Surrogate-model predictions

We ran estimated r2SCAN+rVV10 on P63/mmc vanadium phosphide (10-10) deposited on Pm-3m lanthanum tristannide (110) and found that its work of separation W_sep is 1.47 J/m².
We ran estimated r2SCAN+rVV10 on Im-3m vanadium (100) deposited on I4/mcm dinickel boride (101) and found that its work of separation W_sep is 4.72 J/m².
We ran estimated r2SCAN+rVV10 on P-3m1 Ta2C(0001) on I4/mcm Mo2B(101) and found that its work of separation W_sep is 5.67 J/m².
We ran estimated r2SCAN+rVV10 on Fm-3m dysprosium dihydride (111) deposited on P63/mcm pentatitanium trisilicide (0001) and found that its work of separation W_sep is 2.16 J/m².
We ran estimated r2SCAN+rVV10 on P63/mmc Tb(0001) on P63/mmc NiSb(10-11) and found that its work of separation W_sep is 3.37 J/m².
When Pnma CaTiO3(001) on Pnma CaSnO3(001) is calculated with estimated r2SCAN+rVV10, the work of separation W_sep is 2.99 J/m².
We ran estimated r2SCAN+rVV10 on P63/mmc dihafnium sulfide (0001) deposited on Pnma lanthanum yttrium oxide (110) (remark: this method failed a lab check: work of separation) and found that its work of separation W_sep is 2.09 J/m².
When Fm-3m tantalum nitride (100) deposited on P21/m hafnium triselenide (10-1) is calculated with estimated r2SCAN+rVV10 (remark: this method failed a lab check: work of separation), the work of separation W_sep is 1.53 J/m².